Surrogate-model predictions

surrogate r²SCAN+rVV10 run on cubic HoHg(111) covered by cubic V3Sn(111) finished: ideal work of separation = 3.03 J m-2
surrogate r²SCAN+rVV10 run on orthorhombic Ag3PS4(010) covered by orthorhombic Cu2HgSiS4(010) finished: ideal work of separation = 0.67 J m-2
surrogate r²SCAN+rVV10 run on cubic SmRh(100) covered by orthorhombic TiSi(210) finished: ideal work of separation = 3.83 J m-2
surrogate r²SCAN+rVV10 run on cubic SrF2(111) covered by hexagonal Sc2O2S(0001) finished: ideal work of separation = 0.5 J m-2
surrogate r²SCAN+rVV10 run on cubic Ba3SnO(110) covered by orthorhombic ZrGe(110) finished: ideal work of separation = 1.42 J m-2
surrogate r²SCAN+rVV10 run on P6/mmm NbAu2(10-11) on Pm-3m NdHg(100) finished: ideal work of separation = 3 J m-2
surrogate r²SCAN+rVV10 run on orthorhombic Ca2Ga2O5(010) covered by cubic LaNi2(110) (remark: this method failed a lab check: work of separation) finished: ideal work of separation = 2.11 J m-2
surrogate r²SCAN+rVV10 run on cubic RbCaF3(100) covered by cubic TiN(100) (remark: this method failed a lab check: work of separation) finished: ideal work of separation = 1.33 J m-2
surrogate r²SCAN+rVV10 run on W(110) [Im-3m] covered by orthorhombic ScSi(111) finished: ideal work of separation = 4.18 J m-2
surrogate r²SCAN+rVV10 run on Nb2O5(100) covered by V(110) (remark: this method failed a lab check: a work of adhesion's change between two substrates) finished: ideal work of separation = 3.91 J m-2
surrogate r²SCAN+rVV10 run on cubic MgO(100) covered by hexagonal SrCuAs(10-10) finished: ideal work of separation = 0.66 J m-2
surrogate r²SCAN+rVV10 run on monoclinic Ba2TiO4(001) covered by orthorhombic CaPtO3(010) finished: ideal work of separation = 2.44 J m-2